Estimates, from a fitted model

# ML-estimated elastic stiffness c_12 [gigapascals]; ML-estimated compression modulus [GPa]; ML-estimated energy of formation [eV/atom]; ML-estimated coefficient of thermal expansion [10⁻⁶/K]; ML-estimated melting point [kelvin]
ZrC3: 102 160 -0.19 6.5 2232
Sr16Ca3P2O24: 52 92 -3.2 13.2 2124
Fe0.21Pt0.79 (Fm-3m): 204 255 -0.17 10.1 1648
Al0.64I0.16Co6.32W0.88: 152 200 -0.07 10.8 1544
SeCl6: 5.1 8.6 -0.31 36.0 262
RbCrO2: 72 129 -2.1 11.6 1847
Mn2NbCl4F5: 18.0 25.3 -2.4 18.0 755
Al0.8Co1.264Ni5.056W0.88: 170 216 -0.20 11.0 1533